Estimates, from a fitted model

For each compound: ML-estimated volume per atom [Å³]; ML-estimated thermal conductivity [W/(m K)]; ML-estimated Debye temperature [kelvin]; ML-estimated Hill shear modulus [GPa]
AgBaLuS₃ (Cmcm): 24 1.14 243 30.7
Ga₂Se₅Sr₂: 27 0.84 224 20.6
Al₀.₉₁In₀.₀₉N: 10.9 20.4 832 117
I₂Pr₂Sn: 38 1.09 155 13.3
Bi₂H₅C₂SO₆ (P2₁/c): 11.6 0.99 259 16.7
H4Te6F: 22 1.28 150 8.1
CrMoRb₂S₆: 26 0.99 197 11.0
Ge₃Nb₂Zr₃: 18.3 18.5 388 86
EuGaRb₂S₁₂Si₄: 25 1.05 230 13.3
CrCuKS₃: 19.8 1.23 273 22.9
LaBTe3 (Pnma): 30 1.02 178 15.6
CsPd5: 19.3 25.6 222 35.1
GeK₈Sb₄ (Fd-3m): 39 0.78 171 7.7
DySnPd₁.₉₉Au₀.₀₁: 18.9 10.8 218 27.8
Pb0.3Ne0.7: 22 6.2 93.0 5.3
FFe₂Na₄Nb₁₁O₂₀ (I4/mmm): 11.8 3.27 469 80
Eu₀.₀₄NbY₀.₉₆O₄: 12.3 3.13 471 63
Au₂H₃La₃O₁₂Sm₄: 14.7 1.66 299 41.7
CsSe₂Y: 32 1.79 218 23.2
NaSeSi: 24 1.85 261 17.0
CoPbRh: 15.7 10.2 207 41.3
NdZnCu₀.₉Ag₀.₁As₂: 20 2.00 287 40.8
CaCu₂O₆Sm₂: 12.5 3.26 410 68
AlF₆O₃PSr₃: 14.0 1.34 379 34.4